{"compound": "trigonal Ga2In2Au4Sc3", "space_group": "#164", "method": "ML-r²SCAN", "ω_p,min [eV]": 3.11}
{"compound": "Ca2Y3Mg2", "space_group": "Cmmm", "method": "ML-r²SCAN", "ω_p,min [eV]": 1.74}
{"compound": "orthorhombic GaRh6Ru5", "space_group": "#71", "method": "ML-r²SCAN", "ω_p,min [eV]": 3.51}
{"compound": "Ti2NbB6", "space_group": "P6/mmm", "method": "ML-r²SCAN", "ω_p,min [eV]": 5.92}
{"compound": "orthorhombic Sn2V3Nb3", "space_group": "#25", "method": "ML-r²SCAN", "ω_p,min [eV]": 1.89}
{"compound": "Lu3U7PtSe11O6F", "space_group": "I-4m2", "method": "ML-r²SCAN", "ω_p,min [eV]": 0.10}
{"compound": "orthorhombic Sn4Au5Ca2", "space_group": "#69", "method": "ML-r²SCAN", "ω_p,min [eV]": 3.53}
{"compound": "monoclinic BiPd2Mg2", "space_group": "#15", "method": "ML-r²SCAN", "ω_p,min [eV]": 3.48}
{"compound": "tetragonal Nb4KO5Br", "space_group": "#123", "method": "ML-r²SCAN", "ω_p,min [eV]": 0.44}
{"compound": "monoclinic Mn3Te2Se2", "space_group": "#12", "method": "ML-r²SCAN", "ω_p,min [eV]": 2.02}
{"compound": "orthorhombic Au4Ir3V3Ti4Zr2", "space_group": "#66", "method": "ML-r²SCAN", "ω_p,min [eV]": 1.53}
{"compound": "SrPdRu5", "space_group": "P4/mmm", "method": "ML-r²SCAN", "ω_p,min [eV]": 3.08}
{"compound": "tetragonal Ir9CoGe2", "space_group": "#123", "method": "ML-r²SCAN", "ω_p,min [eV]": 2.65}
{"compound": "Sc9Ga2Co6Ni2Sn3", "space_group": "Cmmm", "method": "ML-r²SCAN", "ω_p,min [eV]": 1.62}
{"compound": "YPtGa", "space_group": "Pnma", "method": "ML-r²SCAN", "ω_p,min [eV]": 3.40}
{"compound": "tetragonal MnNiCuSe4", "space_group": "#134", "method": "ML-r²SCAN", "ω_p,min [eV]": 2.49}